Estimates, from a fitted model

Columns: ML-estimated energy of formation [eV/atom]; ML-estimated Debye temperature [K]
ErMg1.7Al0.3 = -0.19 273
Ni17Se15 = -0.37 291
Er2I3Cl3 = -2.08 132
Ba2SeO3 [P21/c] = -2.41 262
LiAlH2CO5 = -2.07 549
ScI3 [C2/m, No. 12] = -1.41 132
MnTiC3 [R-3, No. 148] = -0.26 697
Ga2SiNiSe6 = -0.63 220
GaH3 [R-3c, No. 167] = 0.18 273
Ba3B4SeS8 = -1.30 230
MnLiBr3 = -1.45 169
Cs2VSnHgCl5 = -1.54 148
ErMg2Ga4H19 = -0.10 323
InTiRh2 = -0.73 335
CrF6 = -2.03 226
In2BaTe4 = -0.89 152
Zr0.86Ti0.14 = -0.06 273
NaAgSe = -0.68 215
Rb2NaSbCl6 = -1.69 183
BiTi = -0.38 218
FeTi2SrO6 = -3.00 543
Ga13Ba = -0.18 284
Ag3Ge = 0.03 223
SnNd4S8 = -1.98 282